ML-r²SCAN gives amorphous Si59H16C16O9 at 1.943 g/cm³ (remark: a learned potential made the glass) a static dielectric constant of 10.2. ML-r2SCAN+rVV10 gives Cd3AsCl3 [Pm] a shear elastic modulus of 7.3 GPa. ML-r²SCAN gives Ga3 Nb2 Ni6 Sb3 Zr4 [P4mm] a bulk elastic modulus of 143 GPa. ML-r²SCAN predicts that Ba2 O6 Ta1 W1 [Fm3̄m] has an E_form of -2.95 eV per atom. ML-r²SCAN gives Cr1 Ge2 S14 Sc6 [P1] (T = 300 K) a lattice contribution to thermal conductivity in the isotopically pure limit of 2.16 W/m·K. ML-r²SCAN gives largely disordered Zr3Os on amorphous SiO2 (remark: a learned potential made the glass) a W_sep (unrelaxed) of 3.27 J/m². ML-r2SCAN with hybrid band edges predicts that a film of amorphous Sn₀.₉Ti₀.₁O₂ on Ge₇Sn (remark: a learned potential made the glass; this method failed a lab check) has an electron tunneling barrier of -0.04 eV. ML-HSE06 + SOC gives the gallium antimonide/In₀.₈₁₂₅Ga₀.₁₈₇₅As₀.₈₁₂₅Sb₀.₁₈₇₅ heterojunction, strained to InAs (001) (remark: this method failed a lab check) a valence band discontinuity ΔEv (positive if higher in GaSb) of 0.41 eV. ML-r2SCAN+rVV10 predicts that dititanium oxide (011̄1) on thallium(I) oxide (0001) (remark: this method failed a lab check) has a work of separation (WoS) of 1.10 J/m². ML-r2SCAN+rVV10 gives Ag7 Sb1 Te6 [R3] a free-carrier plasma frequency of 1.73 eV. ML-r2SCAN+rVV10 gives Cmcm TiSi2(021) on P63/mmc Li3P(10-11) (remark: this method failed a lab check) a work of separation (WoS) of 1.07 J/m². ML-r2SCAN+rVV10 gives C₁₃H₈ClF₂NO [P1̄] an estimated VBM–CBM gap of 2.93 eV.